Estimated by a model fitted to DFT

| formula | method | work of separation [J/m²] |
|---|---|---|
| I41/amd ThSiO4(110) on a Pmc21 AlGaN2(110) [wurtzite (10-10)] substrate | surrogate r2SCAN+rVV10 | 1.26 |